Estimated by a model fitted to DFT

We ran ML-DFT-HSE06 on a defect pair of a gallium self-interstitial and a beryllium interstitial ($\mathrm{Ga_{i}}$–$\mathrm{Be_{i}}$) in wurtzite GaN (space group P6$_{3}$mc) (remark: shallow levels aren't counted) and found that its (5+/3+) thermodynamic transition level above the valence band edge is 1.27 eV.
We ran surrogate DFT-HSE06 on a defect pair of an oxygen self-interstitial and a lanthanum-on-hafnium substitution ($\mathrm{O_{i}}$–$\mathrm{La_{Hf}}$) in m-HfO$_{2}$ and found that its E$_{bind}$ (positive = bound) for neutral defects is 1.09 eV.
We ran ML-estimated DFT-HSE06 on a defect pair of a vanadium-on-silicon substitution and a beryllium-on-silicon substitution in 4H-SiC (space group P6$_{3}$mc) and found that its E$_{bind}$ (positive = bound) for ($\mathrm{Be_{Si}}$-$\mathrm{vanadium_{Si}}$)$^{×}$ formed from $\mathrm{Be_{Si}}$′ + $\mathrm{vanadium_{Si}}^{•}$ is 0.72 eV.
When Ba on Zr's site next to interstitial F in monoclinic ZrO2 (space group P21/c) is calculated with surrogate DFT-HSE06, the E$_{bind}$ (positive = bound) for ($\mathrm{Ba_{Zr}}$-$\mathrm{F_{i}}$)′′′ formed from $\mathrm{Ba_{Zr}}$′′ + $\mathrm{F_{i}}$′ is 0.47 eV.